Learned estimates of DFT results for real and hypothetical materials:

## SnCoBi2O6 in R-3m, #166
ML-r2SCAN+U results
estimated band gap: 2.26 eV

## Sr2IrPdGa4 in Amm2
ML-r²SCAN results
estimated band gap: 0.00 eV